Surrogate-model predictions

* polar orthorhombic HfO2, nearest-neighbour configuration of a single Hf interstitial and Te occupying one O site: surrogate HSE06 charge-conserving binding energy for Te_O(0) + Hf_i(-2) → Te_O–Hf_i(-2) 0.9 eV
* wurtzite GaN in P63mc, F on N's site next to W on Ga's site: ML-predicted HSE06 association energy for F_N(0) + W_Ga(0) → F_N–W_Ga(0) 1.1 eV
* alpha-quartz SiO2 in P3221, complex of B at a Si site and Y on the Si site: surrogate HSE06 neutral complex dissociation energy 1.8 eV
* monoclinic ZrO2, C at an O site paired with a Sn_Zr substitution: ML-predicted HSE06 neutral binding energy 0.95 eV
* β-Ga2O3, substitutional Mg on the Ga sublattice paired with a Cr interstitial: ML-HSE06 neutral-state association energy 3.67 eV
* wurtzite AlN, Na on Al's site next to interstitial Ni: estimated HSE06 binding energy of the pair in charge state 0 2.54 eV
* rutile SnO2 in P42/mnm, Fe_i defect immediately neighbouring the H_i defect: ML-predicted HSE06 binding energy (positive if they attract) (between neutral defects) 0.38 eV
* fluorite CaF2, nearest-neighbor pair of a Sc atom occupying a Ca site and Al substituting for Ca: ML-estimated HSE06 complex binding energy, Al_Ca(0) + Sc_Ca(0) → Al_Ca–Sc_Ca(0) 0.99 eV
* HfZrO4 in Pc, Y at a site normally held by Zr adjacent to Ta at a site normally held by Zr, an ordered alloy: ML-HSE06 binding energy for Ta_Zr(+1) + Y_Zr(-1) → Ta_Zr–Y_Zr(0) 0.21 eV
* MgO in Fm-3m, H_i defect directly beside Ge on the Mg sublattice: ML-estimated HSE06 Fermi-level-dependent binding energy at the conduction band's bottom 0.27 eV
* hexagonal GeO2, nearest-neighbour configuration of one Mg atom in place of a host Ge atom and Na at an interstitial site: surrogate HSE06 stabilization energy of the pair in Mg_Ge(0) + Na_i(+1) → Mg_Ge–Na_i(+1) 0.84 eV
* zinc-blende GaSb in F-43m, C_Sb-Sc_Ga complex: estimated HSE06 binding energy at E_F = the valence band's top 0.33 eV
* cuprite Cu2O, Ag_Cu-Lu_Cu pair: surrogate HSE06 complex binding energy for total charge +1 0.22 eV
* θ-Al2O3, manganese replacing an aluminum atom next to a Si_Al substitution: surrogate HSE06 binding energy (positive if they attract) (Fermi level at the conduction band's bottom) -0.03 eV
* α-Ge, first-neighbour pair formed by a single P atom replacing Ge and an extra Cu atom between lattice sites: estimated HSE06 binding energy of the neutral pair 0.12 eV
* diamond, S on C's site next to interstitial K: ML-estimated HSE06 association energy for S_C(0) + K_i(+1) → S_C–K_i(+1) 0.78 eV
* bulk 2H-WS2, Sr on W's site next to interstitial Mn: ML-estimated HSE06 complex binding energy for total charge 0 1.99 eV
* wurtzite ZnO, first-neighbour pair formed by a single B atom replacing Zn and Ag occupying one Zn site: ML-HSE06 binding energy (positive if they attract) (between neutral defects) 2.18 eV
* diamond cubic elemental silicon, pair made of nitrogen at a substitutional site and an interstitial vanadium atom: ML-estimated HSE06 binding energy of the complex (EF at midgap, energy released on pairing) 1.91 eV
* wurtzite BeO in P63mc, H interstitial paired with interstitial K: ML-predicted HSE06 association energy for H_i(-1) + K_i(+1) → H_i–K_i(0) 1.24 eV
* zinc-blende BAs, Nb_B-Co_i pair: ML-estimated HSE06 charge-conserving binding energy for Nb_B(0) + Co_i(0) → Nb_B–Co_i(0) 0.58 eV
* 4H-SiC in P63mc, one F atom in place of a host C atom adjacent to F at a site normally held by C: estimated HSE06 binding energy of the +2 complex 0.93 eV
* zinc-blende AlAs in F-43m, Cr_i interstitial beside a Ni_Al substitution: ML-predicted HSE06 stabilization energy of the pair in Ni_Al(-1) + Cr_i(+1) → Ni_Al–Cr_i(0) 0.76 eV
* cubic BN, Ca replacing a B atom next to a Be interstitial: estimated HSE06 binding energy (positive if they attract) (Ca_B(-1) + Be_i(+2) → Ca_B–Be_i(+1)) 3.11 eV
* SiGe, ordered as zinc blende (the real alloy is random), C on Si's site next to interstitial Ni: estimated HSE06 binding energy with the Fermi level at the valence band's top 0.14 eV
* bulk 2H-WSe2, single Te atom replacing Se and the H_i defect side by side: ML-predicted HSE06 neutral complex dissociation energy -0.15 eV
* anatase (TiO2), complex formed by vanadium in an interstitial position and a C atom occupying a Ti lattice site: surrogate HSE06 binding energy E_b (neutral defects, isolated defects minus complex) 1.28 eV
* zinc-blende GaAs, H_i interstitial beside lithium replacing a gallium atom: estimated HSE06 Fermi-level-dependent binding energy at the valence band's top 1.02 eV
* hafnon, HfSiO4, In_Hf-Re_Si pair: ML-HSE06 neutral complex dissociation energy 4.4 eV